# Values estimated by a neural network for real and hypothetical materials

## orthorhombic magnesium manganese boride (MgMn2B6) (Immm)
ML-r²SCAN results
elastic constant (C66): 152 GPa

## Ca2TaVO6 (P21/c)
ML-r²SCAN+U results
elastic constant (C66): 111 GPa

## tetragonal Ga3MgAl2 intermetallic (P4/mmm)
ML-r²SCAN results
elastic constant (C66): 17 GPa

## orthorhombic Y3Al5 intermetallic (Cmmm)
ML-r²SCAN results
elastic constant (C66): 57 GPa

## La4Al3Si9IrPd3 (I4mm)
ML-r²SCAN results
elastic constant (C66): 53 GPa

## orthorhombic Sr2GeSi (Amm2)
ML-r²SCAN results
elastic constant (C66): 42 GPa

## tetragonal magnesium cobalt arsenide (Mg3Co4As) (I4/mmm)
ML-r²SCAN results
elastic constant (C66): 61 GPa

## monoclinic copper magnesium indium selenide (CuMg2InSe4) (Cm)
ML-r²SCAN+rVV10 results
elastic constant (C66): 15 GPa

## tetragonal Mg4PtRh3 intermetallic (P4/mmm)
ML-r²SCAN results
elastic constant (C66): 73 GPa

## tetragonal barium hydride (Ba8H) (I4/mmm)
ML-r²SCAN results
elastic constant (C66): 5 GPa

## tetragonal LaRhAl3 intermetallic (I4mm)
ML-r²SCAN results
elastic constant (C66): 34 GPa

## monoclinic YAl3Ga6Ge4Ru (C2/m)
ML-r²SCAN results
elastic constant (C66): 43 GPa

## tetragonal titanium tantalum silicide (Ti3TaSi2) (P4/mmm)
ML-r²SCAN results
elastic constant (C66): 127 GPa

## Te14H10As2NiO4S4 (P-1)
ML-r²SCAN+rVV10 results
elastic constant (C66): 8 GPa

## LaZnSi2 (P4/nmm)
ML-r²SCAN results
elastic constant (C66): 62 GPa

## TiZrCu6 (Pmm2)
ML-r²SCAN results
elastic constant (C66): 42 GPa

## La7YNiGe5 (Cm)
ML-r²SCAN results
elastic constant (C66): 32 GPa

## tetragonal scandium titanium germanide (ScTi4Ge5) (P4/mmm)
ML-r²SCAN results
elastic constant (C66): 92 GPa

## orthorhombic LaY2Te10O5 (Cmcm)
ML-r²SCAN+rVV10 results
elastic constant (C66): 21 GPa

## tetragonal C2H2SrO4 (P4_32_12)
ML-r²SCAN+rVV10 and r²SCAN results
elastic constant (C66): 13 GPa

## triclinic NiMg3V2(PS4)6 (P1)
ML-r²SCAN+U results
elastic constant (C66): 13 GPa

## orthorhombic CaRhIn intermetallic (Pnma)
ML-r²SCAN results
elastic constant (C66): 25 GPa

## tetragonal Ti2VIr2CuSe2 (P-4m2)
ML-r²SCAN results
elastic constant (C66): 54 GPa

## tetragonal lanthanum gallium rhodium silicide (La2Ga3RhSi4) (P-4m2)
ML-r²SCAN results
elastic constant (C66): 40 GPa